GaMgNO (Pca21), H interstitial defect
functional: an ML model of the study of a defect (r2SCAN, against HSE06's band edges)
remark: further charges may be stable
defect's formation energy in mid-gap, under the growth that favours it: 1.05 eV

In2Tm (Imma)
functional: ML-r2SCAN
remark: without LO-TO splitting
highest zone-center phonon frequency: 165 cm⁻¹

non-crystalline 33.3La2O3–33.3ZrO2–33.3SiO2 (mol%)
functional: ML-r2SCAN with HSE06's shift
remark: a learned potential made the glass; this method failed a lab check
predicted Tauc gap: 5.53 eV

Ca3F2O5Sc2 (I4/mmm), neutral vacancy on the O sublattice, O-rich conditions
functional: ML-r2SCAN
formation energy: 6.54 eV

C10H4N4S4 (P21/c)
functional: ML-r2SCAN
mean electron effective mass: 4.4 electron masses

Li(110)/delafossite-structured PtCoO2(01−12) stack
functional: ML-r2SCAN+rVV10
remark: this method failed a lab check
work of separation: 2.94 J/m²

C12H24Ca2MnN6O24 (P-1)
functional: ML-r2SCAN+U+rVV10
mean electron effective mass: 7.5 electron masses

amorphous Te90Al10 oxide
functional: an ML model of a learned potential
density: 4.58 g/cm³

non-crystalline 19.7Ta2O5–38.2TiO2–30.3HfO2–11.8La2O3 (mol%)
functional: ML-r2SCAN+rVV10
remark: a learned potential made the glass
formation energy: -3.42 eV/atom

HfSiS–ML ZrSe3 interface
functional: ML-r2SCAN+rVV10
unrelaxed work of separation: 0.34 J/m²

Sr4Al2Sn2PN (Fmm2)
functional: ML-HSE06
predicted band gap: 0.04 eV

a-Cu59Sc41
functional: ML-r2SCAN
remark: a learned potential made the glass
formation energy: -0.16 eV/atom